Surrogate-model predictions

tetragonal SrTiO3, Ge at a site normally held by Sr adjacent to an empty O lattice site
functional: ML-estimated HSE06
charge-conserving binding energy for Ge_Sr(0) + v_O(+2) → Ge_Sr–v_O(+2): 0.34 eV

wurtzite ZnO in P63mc, nearest-neighbor pair of a Sc_Zn substitution and Ge replacing a Zn atom
functional: ML-HSE06
complex binding energy, Ge_Zn(+2) + Sc_Zn(+1) → Ge_Zn–Sc_Zn(+3): -0.87 eV

Hf0.5Zr0.5O2 in hafnia's polar orthorhombic form, with Hf and Zr in alternate (001) planes, Mn-on-Zr substitution directly beside one Sc atom in place of a host Zr atom
functional: ML-estimated HSE06
remark: shallow levels aren't counted
ε(-3/-4) − E_V: 4.78 eV

3C-SiC, vacancy-assisted La on Si sites (with V_Si) in charge state +3
functional: ML-r2SCAN
migration barrier: 5.91 eV

β-Ga2O3, substitutional Re on the Ga site adjacent to Mo at a site normally held by Ga
functional: ML-HSE06
energy released by the reaction Mo_Ga(0) + Re_Ga(+1) → Mo_Ga–Re_Ga(+1): 0.21 eV

θ-Al2O3 in C2/m, N substituting for O next to S replacing an O atom
functional: ML-estimated HSE06
remark: shallow levels aren't counted
+2/+1 ionization level above the VBM: 1.31 eV

monoclinic HfO2, In on Hf's site next to Na on Hf's site
functional: ML-predicted HSE06
remark: shallow levels aren't counted
ε(0/-1) above the valence band maximum: 0.8 eV

zinc-blende SiGe, Al_Ge-Sn_Ge complex, an ordered alloy
functional: ML-predicted HSE06
binding energy evaluated at the valence band's top: 0 eV

silicon, Ag on Si's site next to interstitial N
functional: ML-HSE06
binding energy in the neutral charge state: 1.45 eV

cuprite Cu2O, mobile interstitial Hf [+2]
functional: estimated HSE06
energy barrier for diffusion (excluding formation): 1.02 eV

bixbyite In2O3 in Ia-3, Zn on the In sublattice in the first coordination shell of one Be atom in an interstitial position
functional: ML-predicted HSE06
pair binding energy at total charge +2: 0.69 eV

diamond, nearest-neighbor pair of a Li interstitial and interstitial H
functional: ML-predicted HSE06
remark: shallow levels aren't counted
transition level for +2/+1 relative to the VBM: 0.16 eV